Rough figures, taken from calculations and perturbed at random

[approximate HSE06] polar orthorhombic HfO2 in Pca21, Sr-on-Hf substitution directly beside a single Ti atom replacing Hf (remark: the host may rearrange around Sr_Hf–Ti_Hf(+1); the host may rearrange around Sr_Hf–Ti_Hf(0)): transition level above valence band (+1/0) = 0.62 eV
[approximate HSE06] α-Al2O3, complex of Y replacing an Al atom and a vacancy on the Al site (remark: Y_Al–v_Al(+1) can rearrange into a lower defect; the host may rearrange around Y_Al–v_Al(+1); Y_Al–v_Al can rearrange into a lower defect): energy of the +1/0 transition above the valence band top = 0.62 eV
[approximate HSE06] crystalline InGaZnO4, with Ga and Zn ordered in rows, Li on Zn's site next to a vacancy of In (remark: Li_Zn–v_In(+1) can rearrange into a lower defect; the host may rearrange around Li_Zn–v_In(+1); a lower state of Li_Zn–v_In(+1) may be missing; Li_Zn–v_In(0) can rearrange into a lower defect; the host may rearrange around Li_Zn–v_In(0); Li_Zn–v_In can rearrange into a lower defect): +1/0 level relative to the VBM = 0.1 eV
[approximate HSE06] wurtzite GaN, Li on Ga's site next to interstitial Be (remark: Li_Ga–Be_i(0) can rearrange into a lower defect; Li_Ga–Be_i(0) is lower with its parts further apart; Li_Ga–Be_i can rearrange into a lower defect): neutral-state association energy = 8.38 eV
[approximate HSE06] bixbyite In2O3 in Ia-3, Hf replacing an In atom next to a Sn atom occupying an In site: binding energy (Fermi level at the host's own trapped hole's level) = -0.11 eV
[approximate r2SCAN] zinc-blende ZnSe, interstitial Si in charge state +2: migration barrier (in all three dimensions) = 0.64 eV
[approximate HSE06] monoclinic ZrO2 in P21/c, Ge_Zr-Sr_Zr complex (remark: the host may rearrange around Ge_Zr–Sr_Zr(0); the host may rearrange around Sr_Zr(0)): binding energy for all-neutral constituents = 1.39 eV
[approximate HSE06] zinc-blende GaAs in F-43m, Cu at a Ga site next to a S_As substitution: binding energy, neutral complex from neutral partners = 1.36 eV
[approximate HSE06] Si-I, N on Si's site next to interstitial Ni (remark: the host may rearrange around N_Si–Ni_i(0)): CBM-referenced depth of ε(+1/0) = 0.16 eV
[approximate HSE06] rutile TiO2, single Al atom replacing Ti in the first coordination shell of the H interstitial (remark: sensitive to the host's soft mode): ε(+1/0) referenced to the valence band edge = 0.76 eV
[approximate HSE06] zircon, ZrSiO4, P on the Si sublattice directly beside the P_Si substitutional defect: binding energy (positive if they attract) (P_Si(-1) + P_Si(+1) → P_Si–P_Si(0)) = 0.51 eV
[approximate HSE06] Si3N4 in P63/m, Ga migration by the interstitial mechanism, β-phase, charge +1: energy barrier for diffusion (excluding formation) (along [0 0 1]) = 0.6 eV
[approximate HSE06] periclase (MgO), Ti atom occupying a Mg site next to a missing Mg atom: binding energy (positive if they attract) (Ti_Mg(+1) + v_Mg(-2) → Ti_Mg–v_Mg(-1)) = 1.21 eV
[approximate HSE06] α-quartz SiO2, B on Si's site next to B on Si's site (remark: the host may rearrange around B_Si–B_Si(0)): charge-neutral pair binding energy = 1.91 eV
[approximate HSE06] 4H-SiC in P63mc, F on C's site next to interstitial O: pair binding energy for a Fermi level at mid-gap = 5.32 eV
[approximate HSE06] 2H-WSe2, nearest-neighbor pair of O at a Se site and Mo on the W site: energy lowering upon pairing, Mo_W(0) + O_Se(0) → Mo_W–O_Se(0) = -0.15 eV
[approximate HSE06] cuprite Cu2O, Co(i) [+1], unpaired electrons: 2 (remark: The search reached its limit of time before it had tried every likely hop, so a lower path is likelier than usual): hopping barrier for long-range diffusion (in all three dimensions) = 0.79 eV
[approximate HSE06] diamond-cubic Ge, one As atom in place of a host Ge atom directly beside a single C atom replacing Ge: position of the 0/-1 level above the VBM = 0.97 eV
[approximate r2SCAN] Ag, Co_Ag with a neighbouring V_Ag, fcc: activation energy for migration (in all three dimensions) = 0.93 eV
[approximate HSE06] bulk 2H-MoS2, Se on S's site next to a vacancy of Mo (remark: Se_S–v_Mo(-3) may not be converged): thermodynamic charge transition level (-2/-3) from the valence band = 0.78 eV
[approximate r2SCAN] SnO2, Co_int [+3], rutile (remark: At the highest saddle the closed shell isn't the lowest electronic state; If the spin changes on the way, to 2 unpaired electrons, the barrier in r2SCAN could be as low as 1.11 eV; If the spin changes on the way, to 2 unpaired electrons, the barrier in HSE06 could be as low as 0.92 eV; If the spin changes on the way, to 4 unpaired electrons, the barrier in r2SCAN in the smaller cell could be as low as 1.18 eV): migration barrier (along [0 0 1]) = 2.49 eV
[approximate HSE06] wurtzite AlN, nearest-neighbour configuration of a single Zr atom replacing Al and Y at a site normally held by Al: energy gain upon Y_Al(0) + Zr_Al(0) → Y_Al–Zr_Al(0) = 0.19 eV
[approximate r2SCAN] ZnTe, H_int^-1, zinc-blende: migration barrier (in all three dimensions) = 1.26 eV
[approximate r2SCAN] BN, Fe interstitial, q = +2, zinc-blende (remark: At the highest saddle the closed shell isn't the lowest electronic state): long-range migration barrier (in all three dimensions) = 3.84 eV
[approximate r2SCAN] Nb, Co on the Nb site paired with a Nb vacancy, bcc: migration barrier (in all three dimensions) = 1.61 eV
[approximate HSE06] tetragonal SrTiO3, F on the O sublattice paired with the O vacancy at nearest-neighbour distance (remark: sensitive to the host's soft mode; the perfect host can distort, which the reference lacks): binding energy for all-neutral constituents = 0 eV
[approximate r2SCAN] CoSi2 in Fm-3m, substitutional Ge on the Co sublattice diffusing with a Co vacancy, fluorite-type (remark: In r2SCAN the search met a form with two or more host atoms on other elements' sites, 1.7 eV under the path's top): kinetic barrier to long-range diffusion (in all three dimensions) = 2.57 eV
[approximate HSE06] Si2N2O in Cmc21, interstitial Mo atoms carrying total charge +2, orthorhombic, unpaired electrons: 4: kinetic barrier to long-range diffusion (along [0 0 1]) = 0.47 eV
[approximate HSE06] zircon-type HfSiO4, silicon replacing a hafnium atom (remark: the host may rearrange around Si_Hf(+2)): thermodynamic +2/+1 level above the valence band = 0.52 eV
[approximate HSE06] CuAu-I ordered InGaAs2, first-neighbour pair formed by an interstitial H atom and Si on the In sublattice, an ordered alloy: binding energy (positive if they attract) (between neutral defects) = 0.79 eV
[approximate HSE06] C in Fd-3m, complex of Be on the C sublattice and the C_i defect at nearest-neighbour separation: pair binding energy at total charge -2 = 0.6 eV
[approximate HSE06] Hf0.5Zr0.5O2 in hafnia's polar orthorhombic form, with Hf and Zr in alternate (001) planes, Al_Hf-H_i pair: binding energy (positive if they attract) (Al_Hf(0) + H_i(+1) → Al_Hf–H_i(+1)) = 0.46 eV